# Properties predicted by machine learning for known or invented materials

* Cu7Ag3 (No. 123): ML-HSE estimated energy gap 0.0 eV
* Pd3AgSe (No. 205): ML-r²SCAN bulk modulus B_0 129 GPa